# ML estimates for materials that may not exist

With ML-r2SCAN, we obtain for Sr3Zn3Bi2 [Cmcm] a shear modulus μ of 23.0 GPa.
Calculations on Cs2CoF4 [C2/m] with ML-r2SCAN+U yield a hole mass of 36 mₑ.
With ML-HSE06 + SOC, we obtain for GaAs/Hg0.1875Zn0.375Cd0.125Mg0.3125S on GaAs(001) (remark: this method failed a lab check) a VBO (first layer relative to the second layer) of 1.52 eV.
Calculations on monolayer GaS on TiN(100) with ML-r2SCAN+rVV10 with HSE06 band edges (remark: this method failed a lab check) yield an Ec − EF at the interface of 0.23 eV.
With ML-r2SCAN, we obtain for a NbSb/amorphous silica gate stack (remark: a learned potential made the glass; this method failed a lab check) a metal gate effective work function of 4.48 eV.
Calculations on Mg5Pt4Ga [P4/mmm] with ML-r2SCAN yield a bulk elastic modulus of 108 GPa.
With ML-r2SCAN+rVV10 with HSE06 band edges, we obtain for ruthenium(0001) [P6_3/mmc]/zinc indium selenide (100) [I-4] (remark: this method failed a lab check) an Ec − EF at the interface of 0.71 eV.
Calculations on the dilute limit of Tl doping in Ti [P6_3/mmc] with ML-r2SCAN yield a solution energy E_sol (elemental solute reference) of -0.23 eV.
Calculations on LaMoN3 [P1] with ML-r2SCAN yield a hole mass of 1.43 mₑ.
With ML-r2SCAN, we obtain for Te2P3Cl [C2/c] an electron effective mass of 0.52 mₑ.
With ML-r2SCAN, we obtain for Sc3HfZr [C2/m] an intraband plasma frequency of 2.44 eV.
Calculations on MgBe3Si6O16 [P2/m] with ML-r2SCAN yield a shear modulus μ of 49 GPa.